Please note that all values here are machine-learned estimates of the indicated method's results, not actual calculations or measurements. Some random noise has been added.

With the estimated HSE06 functional, the defect binding energy (pair and separate parts all uncharged, positive means bound) for interstitial Fe adjacent to C at a site normally held by Ce in CeO2 (Fm-3m) works out to 4.7 eV.
Based on estimated HSE06, the pair dissociation energy (energy needed to split the neutral pair into isolated neutral defects) for W at an interstitial site and a single Si atom replacing B side by side in cubic BN is estimated at 0.7 eV.
The complex binding energy (sum of the two neutral formation energies minus that of the neutral pair) for F occupying one Se site with a single Au atom replacing Zn as its nearest neighbour in zinc-blende ZnSe, according to estimated HSE06, is 2.29 eV.
When a single Ti interstitial next to Au on the Ga sublattice in In0.5Ga0.5As, with In and Ga in alternate (001) planes (the real alloy is mostly random) is treated with estimated HSE06, the binding energy (drop in energy from two distant neutral defects to one neutral pair) is 1.5 eV.
For reference, the estimated HSE06 defect binding energy (pair and separate parts all uncharged, positive means bound) for the nearest-neighbour pair of substitutional C on the Sb site and Te at a site normally held by Sb in GaSb (F-43m) is about 0.90 eV.
The estimated HSE06 number for the binding energy (energy released when two neutral defects form a neutral pair) of the nearest-neighbour configuration of Ti at an interstitial site and the Cr interstitial in α-Al2O3 is about 0.1 eV.
Within estimated HSE06, the neutral-state binding energy for zinc-blende GaP with the Al_Ga substitutional defect sitting right next to one Mn atom in an interstitial position comes to 0.8 eV.
With exchange and correlation described by estimated HSE06, the binding energy (separated minus paired, all defects neutral) for InGaAs2 (P-4m2) containing P on the As sublattice and a vacancy on the In sublattice as nearest neighbours is 0.0 eV.
The predicted defect-pair binding energy for the nearest-neighbour configuration of one Cr atom in an interstitial position and the Br-on-O substitution in ZrSiO4 (I41/amd) (remark: all defects neutral), using estimated HSE06, is -0.78 eV.
For reference, the estimated HSE06 pairing energy (isolated neutral defects minus neutral pair, positive if bound) for the Si_Te substitutional defect as a nearest neighbour of a single In atom replacing Zn in ZnTe (F-43m) is about 2.4 eV.
For an extra vanadium atom between lattice sites and the Br-on-O substitution side by side in bixbyite In2O3, the defect-pair binding energy (all species neutral, positive for attraction) at the estimated HSE06 level of theory is -0.9 eV.
For a system consisting of a single In atom replacing Hf and substitutional Pt on the Zr site on neighbouring sites in Hf0.5Zr0.5O2 in hafnia's polar orthorhombic form, with Hf and Zr in alternate (001) planes, the estimated HSE06 binding energy (drop in energy from two distant neutral defects to one neutral pair) is 0.73 eV.
For the binding energy (cost of moving the two defects far apart, all species neutral) for the Ni-on-Al substitution immediately neighbouring interstitial Zr in rhombohedral LaAlO3, the estimated HSE06 value is about 7.6 eV.
Estimated HSE06 | Li substituting for La next to Si at a site normally held by O in hexagonal La2O3 (remark: all defects neutral) | defect-defect binding energy | 3.76 eV
Our estimated HSE06 estimate of the defect-defect binding energy for the 1NN complex of O at a site normally held by P with the Si-on-P substitution in zinc-blende GaP (remark: all defects neutral) is about 1.95 eV.
